Estimates for ideal, clean interfaces

film of P3̄m1 MgI₂(011̄1) on F4̄3m CdS(110)
functional: ML-estimated r²SCAN+rVV10
work of separation: 0.31 J m⁻²